# ML estimates for known or invented materials

Compound	Symmetry	Method	Mean linear thermal expansion at 300 K [ppm/K]
Y₂MgZr₇Mn₃In₃	Cm	ML-r²SCAN	10.3